Surrogate-model predictions

Substitutional Ge on the Sc site directly beside one Si atom in place of a host Sc atom in bixbyite Sc2O3 was studied in ML-predicted HSE06, where its binding energy for E_F pinned at mid-gap equals 0.28 eV.